Crystal & Symmetry & Theory & B0 [GPa] \\
\hline
Ga32Mg7CuSe40 & P-4 & ML-r2SCAN+rVV10 & 46.6 \\
Mg2Zr19N8 & No. 51 & ML-DFT-r2SCAN & 139 \\
K8SrCdMo4ReO20(AsO4) & P1 & ML-DFT-r2SCAN & 30.0 \\
AuF6 & No. 2 & ML-r2SCAN+U & 14.0 \\